# Neural-network predictions for materials that may not exist

CaSiN2 [R-3m], (01-12) surface, from the bulk band edges
functional: ML-DFT-r2SCAN
E_vac − E_VBM: 3.34 eV